crystal & space group & functional & bulk modulus under hydrostatic loading [GPa] \\
\hline
Ta2RuRhSe4S4 & Pmn21 & ML-r²SCAN+rVV10 & 36 \\
La₃Y₃Sc₆Zn₄Pd₂ & P4/mmm & ML-r2SCAN & 59 \\
Ru₃K₂S₂ & R-3m & ML-r2SCAN & 40 \\
Ga₇FeBi₈O₂₄ & Cm & ML-r2SCAN & 100 \\
Na₂YAcS₄ & P2/m & ML-r²SCAN+rVV10 & 45 \\
SiNbTe₂ & P-6m2 & ML-r²SCAN+rVV10 & 32 \\
YGe₃ & I4/mmm & ML-r2SCAN & 77 \\
PtMg₂LiN & P4/mmm & ML-r2SCAN & 102 \\
Cr₂₂Co₂BRu₃PtN₄₈ & P4/mmm & ML-r2SCAN & 264 \\
Nd₂FeCrO₆ & R3 & ML-r²SCAN+U & 175 \\
Sn5Se7 & P-3m1 & ML-r²SCAN+rVV10 & 33 \\
CrRh₄In₃ & R-3m & ML-r2SCAN & 173 \\
Y₄SbS₃ & Pm-3m & ML-r2SCAN & 87 \\
P₄H₈F₃BO & Ibam & ML-r²SCAN+rVV10 & 13 \\
Sr₂Bi₂Se₆ & P2₁/c & ML-r²SCAN+rVV10 & 39 \\
BaVF₆ & P-1 & ML-r²SCAN+U & 40 \\
La₈GeW₃Se₄ & R-3m & ML-r²SCAN+rVV10 & 71 \\
HgBi₂ & P-3m1 & ML-r²SCAN+rVV10 & 34 \\
Sr₃Pd₄H₁₂ & P-6m2 & ML-r2SCAN & 74 \\
Cu₅VGa₂ & I4/mmm & ML-r2SCAN & 143 \\
Ta₄SiBa₅ & C2/m & ML-r2SCAN & 22 \\
Mn8ZrO6 & R-3 & ML-r2SCAN & 109 \\
CaCrMnP2 & I-4m2 & ML-r2SCAN & 56 \\
Ca2Si5N8 & Cc & ML-r2SCAN & 165 \\